Estimates for ideal, clean interfaces

Task: estimate the estimated r2SCAN+rVV10 result for R-3 Pd20Te7(01-12) on I4/mcm Ta2B(101).
Answer: work of separation per unit area 3.96 J/m²

Q: What does estimated r2SCAN+rVV10 give for Ca4P2O(101) with a NiGe(101) overlayer (remark: this method failed a lab check: work of separation)?
A: The work of separation per unit area is 1.55 J/m².

Task: estimate the estimated r2SCAN+rVV10 result for BaSrTi2O6(100) [perovskite (110)] with a BP(110) overlayer.
Answer: work of separation per unit area 1.71 J/m²

Task: estimate the estimated r2SCAN+rVV10 result for P63/mmc Hf(10-10) on P63/mmc NiSb(10-10).
Answer: work of separation per unit area 3.36 J/m²

Q: What does estimated r2SCAN+rVV10 give for Cu2ZnSnS4(100) with a ZnGeN2(010) overlayer?
A: The work of separation per unit area is 0.92 J/m².

Task: estimate the estimated r2SCAN+rVV10 result for P312 SrGeTeO6(0001) on Cmc21 Si2N2O(010).
Answer: work of separation per unit area 2.09 J/m²

Task: estimate the estimated r2SCAN+rVV10 result for Fm-3m TiC(100) on I-42d CdSnAs2(100) (remark: this method failed a lab check: work of separation).
Answer: work of separation per unit area 1 J/m²

Q: What does estimated r2SCAN+rVV10 give for Tm(10-10) with a NbB(111) overlayer?
A: The work of separation per unit area is 3.5 J/m².

Task: estimate the estimated r2SCAN+rVV10 result for t-HfO2(001) with a TiO(201) overlayer (remark: this method failed a lab check: work of separation).
Answer: work of separation per unit area 1.82 J/m²

Task: estimate the estimated r2SCAN+rVV10 result for Pnma GdAlO3(001) on P42/nmc ZrO2(100).
Answer: work of separation per unit area 2.29 J/m²

Q: What does estimated r2SCAN+rVV10 give for Pb(111) with a LaB6(111) overlayer?
A: The work of separation per unit area is 0.91 J/m².

Task: estimate the estimated r2SCAN+rVV10 result for AcOCl(001) with a SrSn2As2(0001) overlayer (remark: this method failed a lab check: work of separation).
Answer: work of separation per unit area 0.25 J/m²

Task: estimate the estimated r2SCAN+rVV10 result for Ge(111) with a BaBr2(100) overlayer.
Answer: work of separation per unit area 0.56 J/m²

Q: What does estimated r2SCAN+rVV10 give for TaN(10-10) [P-6m2] with a HfGe2(001) overlayer?
A: The work of separation per unit area is 1.67 J/m².

Task: estimate the estimated r2SCAN+rVV10 result for Pnma LaScO3(001) on F-43m CdS(110).
Answer: work of separation per unit area 1.26 J/m²

Task: estimate the estimated r2SCAN+rVV10 result for RbSmS2(10-14) with a RbErO2(10-14) overlayer.
Answer: work of separation per unit area 0.65 J/m²

Q: What does estimated r2SCAN+rVV10 give for NiAs(10-10) with a WP2(010) overlayer?
A: The work of separation per unit area is 1.24 J/m².

Task: estimate the estimated r2SCAN+rVV10 result for Co2MnGa(110) with a Mo3Ga(110) overlayer.
Answer: work of separation per unit area 4.77 J/m²

Task: estimate the estimated r2SCAN+rVV10 result for Cu3Ge(100) with a Mo2C(010) overlayer.
Answer: work of separation per unit area 3.54 J/m²

Task: estimate the estimated r2SCAN+rVV10 result for LaS(100) with a Re(0001) overlayer.
Answer: work of separation per unit area 2.03 J/m²

Task: estimate the estimated r2SCAN+rVV10 result for SiO2(100) [I-42d] with an Al(111) overlayer (remark: this method failed a lab check: work of separation).
Answer: work of separation per unit area 1.9 J/m²

Q: What does estimated r2SCAN+rVV10 give for Pm-3m HfIr3(100) on P6/mmm VB2(10-11)?
A: The work of separation per unit area is 4.9 J/m².

Q: What does estimated r2SCAN+rVV10 give for Cu3Sn(100) with a Ho(0001) overlayer?
A: The work of separation per unit area is 2.77 J/m².

Task: estimate the estimated r2SCAN+rVV10 result for YbPd(110) with a TaB2(10-12) overlayer.
Answer: work of separation per unit area 2.78 J/m²